Estimates, from a fitted model

ML-estimated average volume per atom [Å^3]:
SiAg7Ge3NO7: 15.18
YbMg2Ni3: 16.02
GaVPbO5: 13.95
Mg3B2P1.25As0.75H18O20: 8.61
Zn(AlH4)2: 12.44
Ba3I4O13: 18.45
KLu2: 39.8
LiZnF4: 11.10
NaDy(WO4)2 (Pbcn): 12.64
Tm5Al3Ni3Ge4 (Pmmn): 18.02
SrCa2CdGe2O8: 14.08
NbBSn (F-43m): 15.39
TaBi4ClS8: 24.2
K3LuAs2O8: 15.72
LiPAsO5: 11.46
BaCuNi2S4: 19.05
Ti3Al2Bi2O12: 11.60
K3TlNi5: 23.5
NaZnH2C3O7: 10.75
La0.01Ba0.99Cd: 37.3
HCoC4O4: 15.24
Mg3SbBO3: 15.53
HoReC3: 12.15
Pd10N11O2: 11.76
NaTa3LiTe8: 28.2
MoH8C4S2Cl3: 13.69
KTaS2: 19.64
BiCe4GaS9 (Aea2): 24.1
YCo2Sn: 16.92
Si0.05Ge0.95P2H16C6I2: 13.09
Mg2Pd: 18.45
PbSm2CoO5: 14.11